Estimated by a model fitted to DFT

crystal & theory & remark & interfacial work of separation [J m-2] \\
\hline
F-43m GaAs(110) on top of P6$_3$mc PbI$_2$(0001) & ML-predicted r2SCAN+rVV10 & - & 0.19 \\
Fd-3m YIr$_2$(110) on top of Ia-3 Y$_2$O$_3$(110) & ML-predicted r2SCAN+rVV10 & this method failed a lab check: work of separation & 1.9 \\